ML estimates for known or invented materials (not simulated directly):

Calculations on Zn4HfGa [Pmmm] with ML-r2SCAN yield an imaginary part of the relative permittivity at 633 nm of 24.3.
With ML-r2SCAN, we obtain for BeNa3F5 [I4/mcm] a magnetization M of 0.000 Bohr magnetons per atom.